Estimates from a network trained on simulations for real and hypothetical materials:

Calculations on crystalline Os3YN4 on amorphous HfO2 with ML-r²SCAN (remark: a learned potential made the glass; this method failed a lab check) yield an effective gate work function φ_m,eff of 4.12 eV.
With ML-r²SCAN, we obtain for a MgSi/HfSiO4 gate stack (remark: a learned potential made the glass; this method failed a lab check) an effective gate work function φ_m,eff of 3.70 eV.
Calculations on a Zr3Ba/Al2O3 gate stack with ML-r²SCAN (remark: a learned potential made the glass; this method failed a lab check) yield an effective gate work function φ_m,eff of 3.27 eV.
Calculations on Zr3Lu on amorphous ZrO2 with ML-r²SCAN (remark: a learned potential made the glass; this method failed a lab check) yield an effective gate work function φ_m,eff of 3.65 eV.
With ML-r²SCAN, we obtain for a Pb3Co/SiO2 gate stack (remark: a learned potential made the glass; this method failed a lab check) an effective gate work function φ_m,eff of 3.93 eV.
Calculations on a BeHf/HfSiO4 gate stack with ML-r²SCAN (remark: a learned potential made the glass; this method failed a lab check) yield an effective gate work function φ_m,eff of 3.88 eV.
Calculations on Ir3Cd on amorphous Al2O3 with 4.5 O/nm² between them with ML-r²SCAN (remark: a learned potential made the glass; this method failed a lab check) yield an effective gate work function φ_m,eff of 5.40 eV.
With ML-r²SCAN, we obtain for a crystalline ReZn/HfO2 gate stack, interfacial oxygen 4.5 nm⁻² (remark: a learned potential made the glass; this method failed a lab check) an effective gate work function φ_m,eff of 4.70 eV.
Calculations on a Sb3Ca/HfO2 gate stack with ML-r²SCAN (remark: a learned potential made the glass; this method failed a lab check) yield an effective gate work function φ_m,eff of 3.65 eV.
Calculations on crystalline Hf3WC4 on amorphous ZrO2 with 4.5 O/nm² between them with ML-r²SCAN (remark: a learned potential made the glass; this method failed a lab check) yield an effective gate work function φ_m,eff of 3.61 eV.
With ML-r²SCAN, we obtain for an Al3Os/SiO2 gate stack (remark: a learned potential made the glass; this method failed a lab check) an effective gate work function φ_m,eff of 3.90 eV.
Calculations on NiTl3 on amorphous ZrO2 with ML-r²SCAN (remark: a learned potential made the glass; this method failed a lab check) yield an effective gate work function φ_m,eff of 3.92 eV.